{"formula": "Cu2In3Mg3Ni", "sg": "P-62m", "xc": "ML-r2SCAN meta-GGA", "real part of the dielectric function at 633 nm": -11.0}
{"formula": "Au5Co8Ga12La5", "sg": "Pmm2", "xc": "ML-r2SCAN meta-GGA", "real part of the dielectric function at 633 nm": 0.2}
{"formula": "Ag3MgSr2", "sg": "Cm", "xc": "ML-r2SCAN meta-GGA", "real part of the dielectric function at 633 nm": -12.0}
{"formula": "Fe2Pd8Si3Y", "sg": "P63/mmc", "xc": "ML-r2SCAN meta-GGA", "real part of the dielectric function at 633 nm": -2.2}
{"formula": "Ca2InGa4Co5Pd", "sg": "Imma", "xc": "ML-r2SCAN meta-GGA", "real part of the dielectric function at 633 nm": -3.5}
{"formula": "Sm2Pd2In", "sg": "P4/mbm", "xc": "ML-r2SCAN meta-GGA", "real part of the dielectric function at 633 nm": -1.0}
{"formula": "Hf8Fe7Si12Ni7", "sg": "P31m", "xc": "ML-r2SCAN meta-GGA", "real part of the dielectric function at 633 nm": 5.8}
{"formula": "Au3CuLa2Zn4", "sg": "Cm", "xc": "ML-r2SCAN meta-GGA", "real part of the dielectric function at 633 nm": -9.9}
{"formula": "LaSi3Zr", "sg": "Cmcm", "xc": "ML-r2SCAN meta-GGA", "real part of the dielectric function at 633 nm": -2.8}
{"formula": "CoBBi2", "sg": "R3m", "xc": "ML-r²SCAN+rVV10", "real part of the dielectric function at 633 nm": 1.5}
{"formula": "Al2CuTi", "sg": "R-3m", "xc": "ML-r2SCAN meta-GGA", "real part of the dielectric function at 633 nm": 1.7}
{"formula": "Ag4Mg3Zn2", "sg": "P-4m2", "xc": "ML-r2SCAN meta-GGA", "real part of the dielectric function at 633 nm": -9.9}
{"formula": "CaPd2Ir3", "sg": "P6/mmm", "xc": "ML-r2SCAN meta-GGA", "real part of the dielectric function at 633 nm": -13.9}
{"formula": "Ca3Zn2Ga9Ag8Ru2", "sg": "Cmcm", "xc": "ML-r2SCAN meta-GGA", "real part of the dielectric function at 633 nm": -7.7}
{"formula": "Ag2Ba", "sg": "P63/mmc", "xc": "ML-r2SCAN meta-GGA", "real part of the dielectric function at 633 nm": -7.1}
{"formula": "Co2Ga10Ir5P", "sg": "I4mm", "xc": "ML-r2SCAN meta-GGA", "real part of the dielectric function at 633 nm": 4.5}